Estimates, from a fitted model

ML-estimated volume per atom [Å³/atom]
BaKTe3Ga is 37.3
Al4CoDySb2 (R-3m, no. 166) is 20.5
Li2OsCCl5O is 21.3
Li2TiSr4Tl2Si5 is 24.0
Yb2As is 26.4
Ag2Zn3P4O14 is 12.83
Ca5Fe2As2Pd3O7 is 14.78
Hg2SiS4 is 22.8